Machine-learning estimates for possibly hypothetical materials (not first-principles results):

Calculations on the (210) surface of FeNiP (Pnma) with ML-RPBE yield a ΔE_Cl (RPBE) of -0.87 eV.
With ML-RPBE, we obtain for the (010) surface of BaIrSb2 (Cmcm, orthorhombic) a RPBE-calculated adsorption energy E_ads for OH of -0.61 eV.